Estimated by a model fitted to DFT

crystal, symmetry, system, method, "pair binding energy ((Hf_Al-Li_Al)•• formed from Hf_Al• + Li_Al•, energy released on pairing) [eV]"
α-Al2O3, R-3c, Hf on Al's site next to Li on Al's site, surrogate DFT-HSE06, 0.08